formula, space group, functional, resistivity times mean free path [×10⁻¹⁶ Ω m²]
Ga2CoIr2SnAl2, P-4m2, ML-r2SCAN, 15
Nd-Ga-Ag-Au compound NdGa₂AgAu, "P4̄m2, no. 115", ML-r2SCAN, 12